We used a machine-learned model to estimate what the named method would give for every value below; these are not calculations or measurements. Some random noise has been added.

Result for Ni (111) in contact with Y₂O₃ (110) across an interface containing hydrogen at a dose of 3.8e14 cm^-2 (remark: not checked against measurements), estimated DFT-r2SCAN level, work of separation (relaxed, with the impurity staying on whichever surface gives the lower energy): about 1.06 J/m2.
Estimated r2SCAN+rVV10 | a film of Ru (0001) on YVO₄ (100) with 4.5e14 boron atoms per square centimetre at the interface (remark: this method failed a lab check: a work of adhesion's change between two substrates) | interfacial work of separation (both surfaces relaxed, impurity retained by the one that binds it more strongly) | 1.3 J/m2
The predicted relaxed work of separation (impurity left on the energetically preferred surface) for a film of Ta (110) on AlF₃ (11-20) with sulfur at a coverage of 1 ML at the interface (remark: not checked against measurements), using estimated DFT-r2SCAN, is about 0.2 J/m2.
[estimated DFT-r2SCAN] The impurity-modified work of separation for a film of Ag (111) on TiN (110) with hydrogen at 7.3 atoms per nm² at the interface (remark: not checked against measurements) is 0.9 J/m2.
In the case of Au (001) in contact with Ni₂B (112) across an interface containing 1.2e15 aluminum atoms per square centimetre (remark: not checked against measurements), the work of separation (relaxed separated slabs minus the joined interface, per unit area, with the impurity on its preferred side) from estimated DFT-r2SCAN is 2.6 J/m2.
The entry for Ag (111) on Ca-ended CaTiO₃ (010) with 2.6 atoms/nm² of hydrogen where the two meet (remark: not checked against measurements) records the estimated DFT-r2SCAN work of separation after relaxation as 0.6 J/m2.
When an interface holding 4.9 atoms of hydrogen per square nanometre between Pd (001) and B-ended Mo₂B (001) (remark: this method has passed no lab check, and failed one on pairs that react) is treated with estimated r2SCAN+rVV10, the interfacial work of separation (both surfaces relaxed, impurity retained by the one that binds it more strongly) is 4.0 J/m2.
The short answer is that the estimated r2SCAN+rVV10 separation energy per unit area (after relaxation, impurity kept on the side that minimizes the energy) for a film of Ag (111) on LaInO₃ (010) with chromium at an areal density of 10.8 nm^-2 at the interface (remark: this method failed a lab check: a work of adhesion's change between two substrates) is 1.8 J/m2.
With the estimated r2SCAN+rVV10 functional, the impurity-modified work of separation for the interface between La (111) and Ti₂N (101) containing fluorine at an areal density of 2.6 nm^-2 (remark: this method has passed no lab check, and failed one on pairs that react) works out to 1.80 J/m2.
System: the interface between NiAl (110) and NiSi (111) containing 0.39 ML of manganese (remark: this method has passed no lab check, and failed one on pairs that react); functional: estimated r2SCAN+rVV10; relaxed work of separation: about 3.3 J/m2.
Note that the estimated DFT-r2SCAN impurity-modified work of separation for an overlayer of W (110) on ZnO (10-10) with nitrogen impurities at 1.3e15 cm⁻² at the buried interface (remark: not checked against measurements) is about 1.1 J/m2.
Based on estimated DFT-r2SCAN, the interfacial work of separation (both surfaces relaxed, impurity retained by the one that binds it more strongly) for Rh (111)/MgF₂ (101) with hydrogen at a coverage of 0.18 ML between film and substrate (remark: not checked against measurements) is estimated at 0.2 J/m2.
Method: estimated r2SCAN+rVV10; property: relaxed work of separation (impurity left on the energetically preferred surface); structure: a layer of Co (0001) on a substrate of YOF (0001) with nitrogen at 8.1 atoms per nm² sandwiched between them (remark: this method failed a lab check: a work of adhesion's change between two substrates); value: 0.54 J/m2.
[estimated r2SCAN+rVV10] The work of separation after relaxation for Tl (0001) in contact with Ti-ended Ti₂AlN (0001) across an interface containing nitrogen at 0.89 monolayer coverage (remark: this method has passed no lab check, and failed one on pairs that react) is about 1.34 J/m2.
The predicted work of adhesion (energy per area to part the interface into relaxed surfaces, leaving the impurity where the energy is lower) for Ni (001)/β-gallia-structured Ga₂O₃ (010) with fluorine impurities at 1.4e15 cm⁻² between film and substrate (remark: this method failed a lab check: a work of adhesion's change between two substrates), using estimated r2SCAN+rVV10, is 0.7 J/m2.
If estimated DFT-r2SCAN is used for Ir (111) on B-ended VB₂ (0001) with fluorine at 3.7 atoms per nm² between them (remark: not checked against measurements), the resulting relaxed work of separation (impurity left on the energetically preferred surface) is 0.87 J/m2.
Turning to Cr (110) in contact with Si₂N₂O (110) across an interface containing 9.2 boron atoms per square nanometre (remark: not checked against measurements), the estimated DFT-r2SCAN work of separation amounts to 2.14 J/m2.
